ML-r2SCAN+rVV10 with HSE06 band edges gives Zr(0001) deposited on SiC(110) [F-43m] (remark: this method failed a lab check) an electron barrier of 0.50 eV. ML-r2SCAN and HSE06 gives Sr4InUO8 in Cmmm, orthorhombic an electronic permittivity of 3.64. ML-r2SCAN with hybrid band edges gives Si3Al4 on a GaN substrate (remark: a learned potential made the glass; this method failed a lab check) an electron barrier of 0.88 eV. ML-DFT-r2SCAN gives Ba2Sr2La2SiPtO10 in P-1 a hole mass of 6.0 m_e. ML-r2SCAN with HSE06 band edges gives a tungsten-on-zinc antisite in cation-ordered wurtzite Zn3WN4 (remark: further charges may be stable) a transition level above valence band (0/-1) of 3.08 eV. ML-r2SCAN with hybrid band edges gives amorphous Nd0.9Hf0.1O1.13N0.28 on GaN (remark: a learned potential made the glass; this method failed a lab check; 4f levels left out) an electron barrier of 0.97 eV. ML-r2SCAN with hybrid band edges gives amorphous B0.7Hf0.3O1.65 on Ge (remark: a learned potential made the glass; this method failed a lab check) an electron barrier of 3.83 eV. ML-PBEsol + spin-orbit coupling gives TaS4 in P4/mcc, tetragonal a phonon-limited resistivity at 300 K of 58 μΩ cm.